These calculated values have been blurred a little, so none is exact.

For the Si0.5Ge0.5/Si(001) interface containing Cl interstitials (0.84×10¹⁴ per cm²) (remark: the alloy is an ordered stand-in), the segregation energy (from the interior of Si0.5Ge0.5) at the approximate DFT (r2SCAN) level of theory is about 0.0 eV.
This section concerns Zn in place of Al or In at the interface of In0.5Al0.5As on InP(001) (1.43×10¹⁴ per cm²), whose segregation energy (from the interior of InP) in approximate DFT (r2SCAN) is about -0.05 eV.
The segregation energy (from the interior of GaN) for interstitial Cu at the AlN/GaN(0001) interface (2.85×10¹⁴ per cm²), according to approximate DFT (r2SCAN), is about 0.3 eV.
For a system consisting of In in place of Al or Ga at the interface of Al0.25Ga0.75N on GaN(0001) (2.85×10¹⁴ per cm²), the approximate hybrid DFT (HSE06) segregation energy (from the interior of Al0.25Ga0.75N) is 0.05 eV.
